Properties predicted by machine learning.

[ML-r²SCAN] Ca2CuFe5PdV (No. 22): (ρλ)_max (worst transport axis) = 30 ×10⁻¹⁶ Ω m²
[ML-r²SCAN] Mg2Ir3AuSi4 (P-4m2): (ρλ)_max (worst transport axis) = 33 ×10⁻¹⁶ Ω m²
[ML-r²SCAN] AlB3Pt6 (No. 22): (ρλ)_max (worst transport axis) = 30 ×10⁻¹⁶ Ω m²
[ML-r²SCAN] CaPt6In (Amm2): (ρλ)_max (worst transport axis) = 17 ×10⁻¹⁶ Ω m²
[ML-r²SCAN] MgPt5Sb (No. 123): (ρλ)_max (worst transport axis) = 17 ×10⁻¹⁶ Ω m²
[ML-r²SCAN] Ga3PtY (No. 107): (ρλ)_max (worst transport axis) = 15 ×10⁻¹⁶ Ω m²
[ML-r²SCAN] Co8NiZr (No. 11): (ρλ)_max (worst transport axis) = 17 ×10⁻¹⁶ Ω m²
[ML-r2SCAN+rVV10] Al2Se4Ti (No. 164): (ρλ)_max (worst transport axis) = 605 ×10⁻¹⁶ Ω m²
[ML-r²SCAN] Li3CrTe2Au2 (Cmm2): (ρλ)_max (worst transport axis) = 239 ×10⁻¹⁶ Ω m²
[ML-r²SCAN] C5HfSc5 (No. 12): (ρλ)_max (worst transport axis) = 38 ×10⁻¹⁶ Ω m²
[ML-r²SCAN] FeRh9Ti2 (No. 123): (ρλ)_max (worst transport axis) = 12 ×10⁻¹⁶ Ω m²
[ML-r²SCAN] Hf4In5Ir2 (No. 10): (ρλ)_max (worst transport axis) = 45 ×10⁻¹⁶ Ω m²
[ML-r²SCAN] AuIn5Mn (No. 123): (ρλ)_max (worst transport axis) = 17 ×10⁻¹⁶ Ω m²
[ML-r²SCAN] PdPt2Si (No. 123): (ρλ)_max (worst transport axis) = 38 ×10⁻¹⁶ Ω m²
[ML-r²SCAN] Ag2Au4Ni (No. 12): (ρλ)_max (worst transport axis) = 15 ×10⁻¹⁶ Ω m²
[ML-r²SCAN] Ni4GaAl3 (R3): (ρλ)_max (worst transport axis) = 25 ×10⁻¹⁶ Ω m²
[ML-r²SCAN] AlMgNY (No. 31): (ρλ)_max (worst transport axis) = 96 ×10⁻¹⁶ Ω m²
[ML-r²SCAN] BaSi3Y2 (No. 69): (ρλ)_max (worst transport axis) = 64 ×10⁻¹⁶ Ω m²
[ML-r2SCAN+rVV10] Rb2NiMnS4 (Fddd): (ρλ)_max (worst transport axis) = 400 ×10⁻¹⁶ Ω m²
[ML-r²SCAN] C2InSiV4 (No. 187): (ρλ)_max (worst transport axis) = 38 ×10⁻¹⁶ Ω m²
[ML-r²SCAN] AlPt6Y (No. 123): (ρλ)_max (worst transport axis) = 13 ×10⁻¹⁶ Ω m²
[ML-r²SCAN] Al4La11Zn9 (No. 65): (ρλ)_max (worst transport axis) = 48 ×10⁻¹⁶ Ω m²
[ML-r²SCAN] Mg3Nb2Pd9Pt9Ti7 (No. 123): (ρλ)_max (worst transport axis) = 41 ×10⁻¹⁶ Ω m²
[ML-r²SCAN] EuScCd4 (P6/mmm): (ρλ)_max (worst transport axis) = 22 ×10⁻¹⁶ Ω m²
[ML-r²SCAN] ErFeIn (P-62m): (ρλ)_max (worst transport axis) = 34 ×10⁻¹⁶ Ω m²
[ML-r2SCAN+rVV10] InPtSe3Ti (No. 12): (ρλ)_max (worst transport axis) = 131 ×10⁻¹⁶ Ω m²
[ML-r²SCAN] Pd2Au2In (C2/m): (ρλ)_max (worst transport axis) = 12 ×10⁻¹⁶ Ω m²
[ML-r²SCAN] CuYZn (No. 57): (ρλ)_max (worst transport axis) = 19 ×10⁻¹⁶ Ω m²
[ML-r²SCAN] Ca7Zn3 (Amm2): (ρλ)_max (worst transport axis) = 27 ×10⁻¹⁶ Ω m²
[ML-r²SCAN] Au4IrRh2 (No. 12): (ρλ)_max (worst transport axis) = 17 ×10⁻¹⁶ Ω m²
[ML-r²SCAN] MnNi2V (No. 51): (ρλ)_max (worst transport axis) = 19 ×10⁻¹⁶ Ω m²
[ML-r²SCAN] SrIrGa4 (Cmcm): (ρλ)_max (worst transport axis) = 27 ×10⁻¹⁶ Ω m²